Crystal, Symmetry, Theory, Hole mass [m_e]
YCO3Br, C2/m, ML-r2SCAN, 2.32
Sr2LaBiO6, R-3, ML-r2SCAN, 3.00
Ta4Zn3Cu9P8O42, C2, ML-r2SCAN, 12.6
MgCdMoWO8, F-43m, ML-r2SCAN, 3.8
CuAl3PN5, P-421m, ML-r2SCAN+rVV10, 2.36
K2ZnSnCl6, R3, ML-r2SCAN+rVV10, 1.39
C8H3I2FeNO4, P21/c, ML-r2SCAN+rVV10, 16.6
Cs3NaY2Np2Se8, C2, ML-r2SCAN+rVV10, 2.64